Estimates, from a fitted model

ML-estimated lattice thermal conductivity of Cu0.01Sb2Te2.87Se0.13 is 0.68 W m⁻¹ K⁻¹ at RT.